Estimates, from a fitted model

For each compound: ML-estimated thermal conductivity [W/(m K)]; ML-estimated volume per atom [Å³]; ML-estimated modulus of compression [GPa]; ML-estimated formation enthalpy [eV/atom]; ML-estimated melting point [kelvins]
Sn0.0025C0.9975: 1700, 5.7, 440, -0.01, 2380
Ag0.85Ir0.15AsSe2: 0.58, 22, 57, -0.15, 814
Ga3CdSiSb3As2: 3.0, 26, 66, -0.21, 982
Cl6Se: 1.3, 28, 9, -0.31, 262
CoEuP: 7.2, 18.7, 80, -1.03, 1625
SnCuCd8Te8Se2: 1.0, 31, 37, -0.44, 1067
Ga2S5: 2.3, 22, 26, -0.63, 965
Sr3Ho2Tl2Se7: 1.0, 29, 41, -1.82, 1592
Fe3SmBa4S10: 1.1, 25, 49, -1.67, 1509
Ag5Tl2AlTe2S3: 0.18, 24, 39, -0.34, 944
Ba0.3Sr0.7F2: 3.4, 17.3, 64, -4.21, 1592
Sm1.9Sr0.1O3: 2.3, 15.3, 140, -3.75, 2477
SbTe3Tl3: 0.34, 33, 18, -0.24, 626
Al0.1In0.9As (P63mc): 5.9, 27, 61, -0.33, 1182
Ag5In13S22: 1.7, 23, 64, -0.64, 1287
Ba0.99Sr0.01Br2: 0.9, 34, 27, -2.62, 1106
Ta0.02Ti0.98Se2: 3.8, 22, 38, -1.22, 1439
Rb5S6: 0.9, 34, 16, -1.06, 751
Ca0.9Eu0.1Zn2Sb2: 2.0, 26, 48, -0.55, 1208
GaI: 1.1, 33, 20, -0.43, 586
CdNbAs (P4/nmm, tetragonal): 4.8, 18.5, 110, -0.40, 1502
Fe2Hf2O7 (Fd-3m, cubic): 4.9, 11.2, 200, -2.84, 2046
KBiTe2: 0.78, 36, 28, -0.61, 1030
CrH0.85Cl0.15O2: 4.6, 9.4, 120, -1.90, 1584